These notes report only estimates from a machine-learned model of what the named methods would give, not calculations or measurements. Some random noise has been added.

For the binding energy Eb (positive means attraction) for neutral defects for Be on Ge's site next to Hf on Ge's site in diamond-cubic Ge (Fd-3m), the ML-DFT-HSE06 value is 0.9 eV.
If ML-DFT-HSE06 is used for Bi on Si's site next to Se on Si's site in zinc-blende SiGe (F-43m, an ordered alloy), the resulting complex binding energy for neutral pair from neutral constituents (positive = bound) is 0.3 eV.
Using ML-DFT-HSE06, we find that the pair binding energy (positive = bound) for neutral pair from neutral constituents for B on Sc's site next to Co on Sc's site in cubic Sc2O3 (Ia-3) is about 0.29 eV.
Evaluating the bulk-to-interface transfer energy (dopant energy at the best interface site minus that in the semiconductor) for In on the Si sublattice at the junction of ScNi2Ga (relaxed from COD 1523490) and Si(111) (remark: an idealized interface) with ML-DFT-r2SCAN gives -1.6 eV.
Method: ML-DFT-r2SCAN; property: work of separation; structure: a film of Pt(001) on BiOCl(001) with B at a dose of 1.2e15 cm^-2 at the interface (remark: not checked against measurements); value: about 0.29 J/m2.
The work of separation after relaxation that ML-DFT-r2SCAN assigns to the Au(111)-on-PdSi(111) interface carrying 12.0 atoms of F per square nanometre (remark: not checked against measurements) is 0.0 J/m2.
Question: For VC(001) coated with RuAl(110), with B at 0.33 monolayer coverage at the boundary (remark: this method has passed no lab check, and failed one on pairs that react), what is the work of separation after relaxation in ML-r2SCAN+rVV10? Answer: about 2.8 J/m2.
We consider NiAl(110) on Ni2B(112) with Cl at an areal density of 7.1 nm^-2 between them (remark: not checked against measurements), for which the ML-DFT-r2SCAN work of separation after relaxation is about 0.57 J/m2.
With ML-DFT-HSE06, the binding energy (positive if they attract) (between neutral defects) for Be on Si's site next to H on Ge's site in zinc-blende SiGe (F-43m, an ordered alloy) is 1.2 eV.
Our ML-DFT-r2SCAN estimate of the interfacial work of separation for a layer of NiAl(110) on a substrate of Li2O(110) with 7.9 atoms of H per square nanometre sandwiched between them (remark: not checked against measurements) is 0.8 J/m2.
Our ML-r2SCAN+rVV10 estimate of the interfacial work of separation for a film of Ir(001) on YVO4(100) with Al at a dose of 2.2e14 cm^-2 at the interface (remark: this method failed a lab check: a work of adhesion's change between two substrates) is 1.2 J/m2.
If ML-r2SCAN+rVV10 is used for Bi(0001) on Pd2Si(0001) with 11.8 atoms of C per square nanometre trapped beneath the film (remark: this method has passed no lab check, and failed one on pairs that react), the resulting work of separation after relaxation is about 0.8 J/m2.
[ML-DFT-HSE06] The interstitial trapping energy for the defect in α-germanium made by adding the C interstitial to a vacancy whose nearest neighbours include one Be (remark: all defects neutral) is 4.6 eV.
In ML-DFT-HSE06, the E_bind for neutral defects (> 0 is attractive) associated with a vacancy of O next to interstitial Hf in bixbyite In2O3 (Ia-3) is 0.1 eV.
This section concerns Fe in an interstitial position next to the Ga vacancy in CuAu-I ordered In0.5Ga0.5As (an ordered alloy), whose binding energy (neutral pair from neutral constituents, positive means attraction) in ML-DFT-HSE06 is about 3.79 eV.
Entry for the (H_i–Au_Mo) defect complex in 2H-molybdenum disulphide (P6_3/mmc): ML-DFT-HSE06 binding energy (positive if they attract) (between neutral defects) = 1.3 eV.
In the case of the Nb3Au2/Ge(100) interface with the As_Ge substitutional defect (remark: an idealized interface), the dopant segregation energy (best interface site relative to the semiconductor interior, negative if the interface is preferred) from ML-DFT-r2SCAN is about -1.30 eV.
For Fe at an interstitial site at the junction of TiNi2Ga and Si(111) (remark: an idealized interface), the ML-DFT-r2SCAN energy of segregation (dopant at the optimal interface site minus dopant in the semiconductor) is -1.3 eV.
